Surrogate-model predictions

the SrPd₂ (111)/Sr (0001) interface was studied in ML-predicted r2SCAN+rVV10, where its work of separation per unit area equals 1.53 J/m^2.
the Co₂MnAl (110)/Hf₂Si (101) interface was studied in ML-predicted r2SCAN+rVV10, where its work of separation per unit area equals 3.73 J/m^2.
Within ML-predicted r2SCAN+rVV10, the TiAl (101)/Pt₂Si (100) interface is found to have a work of separation per unit area of 3.58 J/m^2.
Within ML-predicted r2SCAN+rVV10, the TiAl₃ (001)/GaAs (100) interface (remark: this method failed a lab check: work of separation) is found to have a work of separation per unit area of 2.58 J/m^2.
Within ML-predicted r2SCAN+rVV10, the CuAl2-structured Mo₂B (101)–Au (111) interface (remark: this method has passed no lab check, and failed one on pairs that react) is found to have an interface separation energy of 3.2 J/m^2.
Within ML-predicted r2SCAN+rVV10, the ζ-Fe2N-structured Mo₂C (111)–Al (111) interface (remark: this method has passed no lab check, and failed one on pairs that react) is found to have an interface separation energy of 3.28 J/m^2.
the Pd₂B (110)/SnO₂ (100) interface was studied in ML-predicted r2SCAN+rVV10 (remark: this method failed a lab check: work of separation), where its work of separation per unit area equals 0.99 J/m^2.
Within ML-predicted r2SCAN+rVV10, P6/mmm Li3N(10-10) on P42/nmc HfO2(101) is found to have a work of separation per unit area of 0.83 J/m^2.
Within ML-predicted r2SCAN+rVV10, Fd-3m PrMg2(110) on P-4m2 InGaSb2(100) [zincblende (110)] (remark: this method failed a lab check: work of separation) is found to have a work of separation per unit area of 1.94 J/m^2.
Within ML-predicted r2SCAN+rVV10, the tetragonal ZrO₂ (101)/Rb₂TeCl₆ (111) interface is found to have a work of separation per unit area of 0.43 J/m^2.
Within ML-predicted r2SCAN+rVV10, the Pt₂Ge (101̄1)/hexagonal La (0001) interface is found to have a work of separation per unit area of 3.92 J/m^2.
Within ML-predicted r2SCAN+rVV10, the LuMg (110)/PtSi (011) interface is found to have a work of separation per unit area of 2.99 J/m^2.